Predictions of a model fitted to DFT for possibly hypothetical materials.

BaCuCo$_2$F$_8$ (barium copper cobalt fluoride) (P$\bar{1}$) by ML-r2SCAN+U -> shear elastic modulus 22.0 GPa
Ca-Sc-Zn compound Ca$_2$ScZn$_3$ (Cmmm) by ML-DFT-r2SCAN -> shear elastic modulus 30.7 GPa
Ba$_2$Mg$_2$TiCu$_2$N$_2$F$_9$ (P2$_1$2$_1$2$_1$) by ML-DFT-r2SCAN -> shear elastic modulus 39.7 GPa
Ag$_2$TcBr$_6$ (silver technetium bromide) (R$\bar{3}$) by ML-DFT-r2SCAN -> shear elastic modulus 6.7 GPa